Machine-learning estimates, not calculations

estimated HSE06 predicts that barium at the zirconium position adjacent to magnesium at the zirconium position (Ba(Zr)–Mg(Zr)) in ordered Hf0.5Zr0.5O2 (Pc) (ordered alloy phase) (remark: shallow levels aren't counted) has a transition level above valence band (-2/-4) of 2.22 eV. estimated HSE06 predicts that Nb on Si's site next to interstitial O in β-Si3N4 (P63/m) (remark: shallow levels aren't counted) has a transition level above valence band (-2/-3) of 5.18 eV. estimated HSE06 predicts that Be on Si's site next to interstitial Hf in HfSiO4 (I41/amd) (remark: shallow levels aren't counted) has a transition level above valence band (+1/0) of 4.89 eV. surrogate HSE06 gives a substitutional gallium dopant adjacent to interstitial carbon (Ga(C)–C(i)) in diamond (carbon) (remark: shallow levels aren't counted) a transition level above valence band (0/-1) of 2.41 eV. ML-estimated HSE06 gives a substitutional arsenic dopant adjacent to interstitial chlorine (As(Ge)–Cl(i)) in diamond-cubic germanium (Fd-3m) (remark: shallow levels aren't counted) a transition level above valence band (+2/+1) of 0.28 eV. ML-predicted HSE06 predicts that Y on B's site next to interstitial Be in h-BN (P63/mmc) (remark: shallow levels aren't counted) has a transition level above valence band (+2/+1) of 2.77 eV. ML-estimated HSE06 predicts that chlorine at the oxygen position adjacent to tungsten at the zirconium position (Cl(O)–W(Zr)) in monoclinic zirconium(IV) oxide (remark: shallow levels aren't counted) has a transition level above valence band (0/-1) of 4.74 eV. ML-HSE06 predicts that fluorine at the phosphorus position adjacent to hafnium at the indium position (F(P)–Hf(In)) in zinc-blende indium monophosphide (remark: shallow levels aren't counted) has a transition level above valence band (+3/+1) of 0.49 eV. ML-estimated HSE06 predicts that rhenium at the magnesium position adjacent to interstitial hydrogen (Re(Mg)–H(i)) in rock-salt magnesium monoxide (remark: shallow levels aren't counted) has a transition level above valence band (0/-1) of 5.53 eV. ML-estimated HSE06 gives beryllium at the hafnium position adjacent to tantalum at the hafnium position (Be(Hf)–Ta(Hf)) in baddeleyite-type hafnium(IV) oxide (remark: shallow levels aren't counted) a transition level above valence band (-1/-2) of 5.06 eV. surrogate HSE06 gives a substitutional palladium dopant adjacent to interstitial oxygen (Pd(Si)–O(i)) in diamond cubic elemental silicon (remark: shallow levels aren't counted) a transition level above valence band (0/-1) of 0.94 eV. ML-estimated HSE06 gives B on Si's site next to interstitial Mn in Si2N2O (Cmc21) (remark: shallow levels aren't counted) a transition level above valence band (+1/0) of 3 eV. ML-estimated HSE06 gives sulfur at the oxygen position adjacent to zirconium at the indium position (S(O)–Zr(In)) in indium gallium zinc oxide (InGaZnO4) (P2/m) (ordered alloy phase) (remark: shallow levels aren't counted) a transition level above valence band (+3/+1) of 0.86 eV. ML-estimated HSE06 gives yttrium at the scandium position adjacent to zirconium at the scandium position (Y(Sc)–Zr(Sc)) in cubic scandium sesquioxide (Ia-3) (remark: shallow levels aren't counted) a transition level above valence band (+1/-1) of 5.14 eV. ML-predicted HSE06 gives Ti on In's site next to a vacancy of In in CuAu-I ordered InGaAs2 (P-4m2) (an ordered alloy) (remark: shallow levels aren't counted) a transition level above valence band (0/-1) of 0.18 eV. ML-estimated HSE06 predicts that magnesium at the aluminum position adjacent to interstitial fluorine (Mg(Al)–F(i)) in alpha-aluminum(III) oxide (remark: shallow levels aren't counted) has a transition level above valence band (+1/0) of 0.36 eV. estimated HSE06 predicts that interstitial K next to interstitial Na in zinc-blende ZnS (F-43m) (remark: shallow levels aren't counted) has a transition level above valence band (+2/0) of 2.71 eV. surrogate HSE06 predicts that aluminum at the germanium position adjacent to indium at the germanium position (Al(Ge)–In(Ge)) in zinc-blende Si0.5Ge0.5 (ordered alloy phase) (remark: shallow levels aren't counted) has a transition level above valence band (0/-1) of 0.07 eV. ML-estimated HSE06 predicts that Ge on Y's site next to interstitial Ni in cubic Y2O3 (Ia-3) (remark: shallow levels aren't counted) has a transition level above valence band (-1/-2) of 4.96 eV. ML-predicted HSE06 gives fluorine at the oxygen position adjacent to lanthanum at the beryllium position (F(O)–La(Be)) in alpha-beryllium monoxide (remark: shallow levels aren't counted) a transition level above valence band (-2/-3) of 9.43 eV. ML-HSE06 predicts that hafnium at the zinc position adjacent to tin at the zinc position (Hf(Zn)–Sn(Zn)) in wurtzite zinc monoxide (remark: shallow levels aren't counted) has a transition level above valence band (+4/+3) of 1.57 eV. ML-predicted HSE06 gives Ge on Al's site next to interstitial Fe in wurtzite AlN (P63mc) (remark: shallow levels aren't counted) a transition level above valence band (+2/+1) of 2.69 eV. ML-predicted HSE06 predicts that Si on Ce's site next to interstitial Be in ceria (CeO2) (Fm-3m) (remark: shallow levels aren't counted) has a transition level above valence band (+2/0) of 3 eV. ML-estimated HSE06 gives tungsten at the gallium position adjacent to interstitial gallium (W(Ga)–Ga(i)) in monoclinic gallium sesquioxide (remark: shallow levels aren't counted) a transition level above valence band (0/-1) of 4.11 eV.